{"formula": "Pnma BiCuS2(001) on Fm-3m CaF2(111)", "xc": "ML-r2SCAN+rVV10 with HSE06 band edges", "valence offset (film less substrate) [eV]": 4.1}
{"formula": "tetragonal Ca₂FeCrO₆", "sg": "P4/mmm, No. 123", "xc": "ML-HSE06 hybrid DFT", "estimated band gap [eV]": 0.0}
{"formula": "InSbSe", "sg": "Cm", "case": "N on Se's site, in the growth that favours it most", "xc": "ML-r2SCAN+rVV10 with HSE06 band edges", "remark": "further charges may be stable", "formation energy with Fermi level in mid gap [eV]": 2.5}
{"formula": "rhombohedral Ac₃Tl₄FeO₈", "sg": "R-3m, No. 166", "xc": "ML-r2SCAN meta-GGA", "remark": "without LO-TO splitting", "highest zone-center phonon [cm⁻¹]": 523}